Estimates from a network trained on simulations (not simulated directly).

Within ML-DFT (r2SCAN), a (2 1 1)-oriented IrTi2 surface (space group Fm-3m, No. 225) is found to have a workfunction of 3.84 eV.